Surrogate-model predictions

| Crystal | Space group | System | Method | Binding energy (positive if they attract) (between neutral defects) [eV] |
|---|---|---|---|---|
| monoclinic HfO2 | P2_1/c | complex of N on the O site and Li on the Hf site | surrogate HSE06 | 4.09 |